Machine-learning estimates, not calculations

ML-r²SCAN+rVV10 gives CdSb-type ZnAs(010) with a tetragonal BaO$_{2}$(001) overlayer a work of separation W$_{sep}$ of 0.5 J/m².